{"compound": "Ba6N2Te3", "space_group": "I4/mmm", "system": "at 300 K", "method": "ML-r2SCAN+rVV10", "90% thermal conductivity accumulation frequency [cm-1]": 182}
{"compound": "Cd3BCNCl2", "space_group": "Pnma", "system": "at 300 K", "method": "ML-DFT-r2SCAN", "90% thermal conductivity accumulation frequency [cm-1]": 183}
{"compound": "Mg3Cd5Hg2Te5Se5", "space_group": "R3m", "system": "at 300 K", "method": "ML-r2SCAN+rVV10", "90% thermal conductivity accumulation frequency [cm-1]": 84}
{"compound": "rhombohedral Ba2Hf7O16", "space_group": "R-3, No. 148", "system": "at a temperature of 300 K", "method": "ML-DFT-r2SCAN", "90% thermal conductivity accumulation frequency [cm-1]": 160}
{"compound": "monoclinic CsS2AtO8", "space_group": "C2/m, No. 12", "system": "at a temperature of 300 K", "method": "ML-r2SCAN+rVV10", "90% thermal conductivity accumulation frequency [cm-1]": 272}
{"compound": "monoclinic MgNbF7", "space_group": "P21/m, No. 11", "system": "at a temperature of 300 K", "method": "ML-DFT-r2SCAN", "90% thermal conductivity accumulation frequency [cm-1]": 435}
{"compound": "monoclinic BiY3S6", "space_group": "P21/m, No. 11", "system": "at a temperature of 300 K", "method": "ML-DFT-r2SCAN", "90% thermal conductivity accumulation frequency [cm-1]": 177}
{"compound": "Li2GaTi2IrO8", "space_group": "P212121", "system": "at 300 K", "method": "ML-r2SCAN+U", "90% thermal conductivity accumulation frequency [cm-1]": 134}
{"compound": "orthorhombic CaGe3S4", "space_group": "Cmcm, No. 63", "system": "at a temperature of 300 K", "method": "ML-r2SCAN+rVV10", "90% thermal conductivity accumulation frequency [cm-1]": 159}
{"compound": "tetragonal MnCr3Si2Hg2Te8", "space_group": "I-42m, No. 121", "system": "at a temperature of 300 K", "method": "ML-r2SCAN+rVV10", "90% thermal conductivity accumulation frequency [cm-1]": 87}
{"compound": "monoclinic In2Te2Se", "space_group": "Cc, No. 9", "system": "at a temperature of 300 K", "method": "ML-r2SCAN+rVV10", "90% thermal conductivity accumulation frequency [cm-1]": 52.7}
{"compound": "cubic RaY2O4", "space_group": "Fd-3m, No. 227", "system": "at a temperature of 300 K", "method": "ML-DFT-r2SCAN", "90% thermal conductivity accumulation frequency [cm-1]": 160}